Estimated by a model fitted to DFT

| Compound | Method | Remark | Ideal work of separation [J/m^2] |
|---|---|---|---|
| cubic SrZrO$_3$(110)/SrHfO$_3$(001) interface | ML-r²SCAN+rVV10 | - | 3.24 |
| P6222 TaGe2(0001) on Fm-3m YH2(111) | ML-r²SCAN+rVV10 | - | 2.38 |
| VTc(100)/YSb(100) interface | ML-r²SCAN+rVV10 | - | 3.66 |
| Fm-3m ZrC(100) on Fm-3m MgO(100) | ML-r²SCAN+rVV10 | this method failed a lab check: work of separation | 0.66 |